Rough figures, taken from calculations and perturbed at random

sapphire (Al2O3), Cl_O-Zn_Al pair
functional: approximate HSE06
binding energy of the +1 complex: 0.89 eV

ferroelectric orthorhombic HfO2, La_Hf-Mg_Hf pair
functional: approximate HSE06
binding energy for La_Hf(-1) + Mg_Hf(-2) → La_Hf–Mg_Hf(-3): -0.44 eV

4H-SiC, complex of a vacant Si site and the P_Si substitutional defect at nearest-neighbour separation
functional: approximate HSE06
remark: P_Si–v_Si can rearrange into a lower defect; v_Si can rearrange into a lower defect
binding energy (positive if they attract) (Fermi level at mid-gap): 0.41 eV

Si-I, Se replacing a Si atom paired with an extra, interstitial F atom
functional: approximate HSE06
neutral-state association energy: 1.23 eV

Hf0.5Zr0.5O2 in hafnia's polar orthorhombic form, with Hf and Zr in alternate (001) planes, single La atom replacing Zr as a nearest neighbour of Mg at a site normally held by Hf
functional: approximate HSE06
remark: the host may rearrange around La_Zr–Mg_Hf(+1); the host may rearrange around Mg_Hf(+1); a lower state of Mg_Hf(+1) may be missing
energy lowering upon pairing, La_Zr(0) + Mg_Hf(+1) → La_Zr–Mg_Hf(+1): 1.77 eV

hexagonal La2O3 in P-3m1, nearest-neighbor pair of an O interstitial and a H_i interstitial
functional: approximate HSE06
complex binding energy for total charge +1: 0.26 eV

wurtzite AlN, Ge_Al-Li_Al pair
functional: approximate HSE06
binding energy evaluated at the conduction band's bottom: -0.76 eV

C in Fd-3m, Mg replacing a C atom beside an As_C substitution
functional: approximate HSE06
charge-conserving binding energy for As_C(+1) + Mg_C(-1) → As_C–Mg_C(0): 2.62 eV

hexagonal GaN, C at a site normally held by N and C substituting for N on neighbouring sites
functional: approximate HSE06
remark: C_N–C_N(+4) may not be converged; the host may rearrange around C_N–C_N(+4); the host may rearrange around C_N(+3)
pair binding energy for a Fermi level at the valence band's top: 2.48 eV

alpha-quartz GeO2, F_O-Hf_Ge pair
functional: approximate HSE06
binding energy of the neutral pair: 0.12 eV

rhombohedral perovskite LaAlO3, V_O vacancy beside a fluorine atom occupying an oxygen site
functional: approximate HSE06
binding energy (positive if they attract) (F_O(+1) + v_O(0) → F_O–v_O(+1)): 0.56 eV

β-Si3N4, Al_Si-Hf_Si complex
functional: approximate HSE06
remark: some electrons of Al_Si–Hf_Si(-3) may be the host's own; some electrons of Hf_Si(-2) may be the host's own
binding energy (attraction positive) for Al_Si(-1) + Hf_Si(-2) → Al_Si–Hf_Si(-3): -0.5 eV

bixbyite Sc2O3, O vacancy beside Mg at a Sc site
functional: approximate HSE06
binding energy (attraction positive) for Mg_Sc(-1) + v_O(0) → Mg_Sc–v_O(-1): -0.09 eV